Neither calculated nor measured, every value below is a machine-learned model's estimate of what the named method would find. Some random noise has been added.

Turning to the first-neighbour pair formed by Ca occupying one In site and Br occupying one O site in In2O3, the ML-predicted HSE06 binding energy (drop in energy from two distant neutral defects to one neutral pair) amounts to 2.8 eV.
For a single H atom replacing C paired with W at an interstitial site at nearest-neighbour distance in C (remark: all defects neutral), the defect-pair binding energy expected from ML-predicted HSE06 is 10.20 eV.
For the binding energy (separated minus paired, all defects neutral) of an extra Al atom between lattice sites and La substituting for Cd in adjacent positions in the CdTe lattice, ML-predicted HSE06 yields 1.0 eV.
For an extra Pd atom between lattice sites as a nearest neighbour of Cr at an interstitial site in WSe2 (P63/mmc), ML-predicted HSE06 gives the neutral-state binding energy as about 0.5 eV.
Property: defect binding energy (pair and separate parts all uncharged, positive means bound); system: the first-neighbour pair formed by a vacant N site and an extra Na atom between lattice sites in orthorhombic Si2N2O; ML-predicted HSE06 value: 4.22 eV.
For a defect pair in MgO with a vacant Mg site next to the Cu_i defect, the pair binding energy (energy of the isolated neutral defects minus that of the neutral pair) expected from ML-predicted HSE06 is about 8.5 eV.
Based on ML-predicted HSE06, the binding energy (energy released when two neutral defects form a neutral pair) for the nearest-neighbour pair of one Ba atom in place of a host In atom and a single O atom replacing P in zinc-blende InP is estimated at about 2.61 eV.
Within ML-predicted HSE06, the neutral binding energy (referenced to the two isolated neutral defects, positive if pairing is favoured) for interstitial H in the first coordination shell of interstitial Nb in bulk 2H-MoS2 comes to 1.21 eV.
Method: ML-predicted HSE06; property: binding energy (drop in energy from two distant neutral defects to one neutral pair); structure: a complex of the Nb_i defect and vanadium at a site normally held by B at nearest-neighbour separation in BN (F-43m); value: 1.3 eV.
As for the Br-on-S substitution immediately neighbouring the Zn vacancy in ZnS, the pairing energy (isolated neutral defects minus neutral pair, positive if bound) with ML-predicted HSE06 comes out at 4.1 eV.
The ML-predicted HSE06 pair dissociation energy (energy needed to split the neutral pair into isolated neutral defects) for a defect pair in AlN (P63mc) with an extra Sc atom between lattice sites next to the Ca-on-Al substitution is about 5.1 eV.
